- YCuCoSn2 (space group P4/nmm): ML-DFT-r2SCAN mean imaginary dielectric constant ε₂ due to interband transitions at wavelengths of 800 to 2500 nm 28.0